Machine-learning estimates, not calculations

a film of Ti5Se4(100) (I4/m) on Cu(111) (Fm-3m) was studied in estimated r²SCAN+rVV10, where its interfacial work of separation equals 1.16 J m-2.
Within estimated r²SCAN+rVV10, the interface between K(110) and CaF2(111) (fluorite structure) (remark: this method failed a lab check: a work of adhesion's change between two substrates) is found to have an interfacial work of separation of 0.32 J m-2.